Estimates for ideal, clean interfaces

Compound	Functional	Remark	Work of separation [J/m^2]
P63/mmc Hf(0001) on Pbam Y4C5(010)	ML-estimated r2SCAN+rVV10	-	3.83
orthorhombic GeS(001) with a bcc Ta(100) overlayer	ML-estimated r2SCAN+rVV10	this method failed a lab check: work of separation	2.97